Estimated by a model fitted to DFT

Compound, System, Theory, Remark, Result
monoclinic HfO2, Te_O-F_i associate, ML-hybrid DFT (HSE06), shallow levels aren't counted, (3+/5+) thermodynamic transition level above the valence band edge 1.11 eV
m-ZrO2, Hf_Zr-Se_O associate, ML-estimated hybrid DFT (HSE06), shallow levels aren't counted, (2+/4+) thermodynamic transition level above the valence band edge 0.91 eV
corundum (Al2O3), Mn_Al-C_i associate, ML-predicted hybrid DFT (HSE06), shallow levels aren't counted, (3+/4+) thermodynamic transition level above the valence band edge 1.74 eV
4H-SiC, Sb_Si-Sc_Si associate, ML-hybrid DFT (HSE06), shallow levels aren't counted, (0/+) thermodynamic transition level above the valence band edge 0.16 eV